Machine-learning estimates, not calculations

Compound & Functional & Remark & Result \\
\hline
Fe(110) on Al-terminated Ti2AlC(0001) (211 MAX structure) & estimated r2SCAN+rVV10 & this method has passed no lab check, and failed one on pairs that react & separation work 3.9 J m⁻² \\
RuAl(110) on a SrMg2N2(10-11) substrate & estimated r2SCAN+rVV10 & this method failed a lab check: work of separation & ideal work of separation (W_sep) 1.4 J m⁻² \\